Values estimated by a neural network for possibly hypothetical materials (not simulated directly):

Crystal & Space group & Theory & Interband ε2 (1.25 eV) \\
\hline
LaMg2AlSi & I4mm & ML-r2SCAN meta-GGA & 25.0 \\
Hf$_{4}$BiTe$_{5}$ (hafnium bismuth telluride) & C2/m, no. 12 & ML-r²SCAN+rVV10 & 14.4 \\
tetragonal As2 Co2 Nd1 & #129 & ML-r2SCAN meta-GGA & 18.7 \\
ZnCu$_{2}$ intermetallic & C2/m, no. 12 & ML-r2SCAN meta-GGA & 6.4 \\
PdSiSb & P4/nmm & ML-r2SCAN meta-GGA & 30.8 \\
YZn$_{5}$ intermetallic & P6/mmm, no. 191 & ML-r2SCAN meta-GGA & 20.7 \\
LaPt$_{2}$Sr$_{2}$ intermetallic & P2/m, no. 10 & ML-r2SCAN meta-GGA & 20.0 \\
CaCo2SiB & I4mm & ML-r2SCAN meta-GGA & 19.9 \\